Estimates, from a fitted model

For each compound: ML-estimated Young's modulus [gigapascals]; ML-estimated volume per atom [Å³]
Zr0.58Y0.42O1.926 = 232 12.79
ZrNb2O7 = 174 13.24
Cd2SiGeAs4 = 80 24.1
Er2Tb2Lu2Si6O21 = 176 12.77
GaMn3O = 154 12.62
Ti2AlC0.5Si0.5 = 240 14.72
SrEuGe = 54 32.4
Ba0.42Ni4Sb10.47Sn1.53 = 110 23.0
HfNbMnYScC5 = 319 12.18
CaEr2Te2O5 = 92 16.88
LuZr2Si4 = 213 17.68
La0.02Ti0.98C0.91 = 440 10.81
Ga3B3H16N2 = 16.8 10.62
HoMoAs = 168 19.33
CaPdPt2O6 = 172 11.62
NiH4Sn5N3 = 60 15.70
Hf0.56Ta0.44C0.94 (#225) = 500 11.77
Ta0.16Ti2.84AlC2 (#194) = 295 12.82
NaHgPO3.2S0.8 = 58 15.23
KLi4TaO5 = 126 11.10
CaGeS3 = 53 23.4
Nb1.7Co1.3 = 228 14.65
Ca0.91Fe0.09S = 94 22.9
B2PPt5 = 142 13.02